Surrogate-model predictions

surrogate HSE06 gives Cu at an interstitial site and Mn at a site normally held by Ga on neighbouring sites in wurtzite GaN [P63mc] a fixed-charge binding energy (q = +1) of 0.84 eV. ML-predicted HSE06 predicts that Au substituting for C next to Cl substituting for C in 4H-SiC [P63mc] has an association energy for Au_C(-2) + Cl_C(+1) → Au_C–Cl_C(-1) of 2.33 eV. ML-estimated HSE06 predicts that a complex of Cd in place of one Ga atom and S at an O site in beta-Ga2O3 has a complex binding energy, Cd_Ga(-1) + S_O(0) → Cd_Ga–S_O(-1) of 0.09 eV. surrogate HSE06 predicts that a complex of Cl at an As site and In on the Ga site in zinc-blende GaAs has a binding energy of the complex formed via Cl_As(+2) + In_Ga(0) → Cl_As–In_Ga(+2) of 0.2 eV.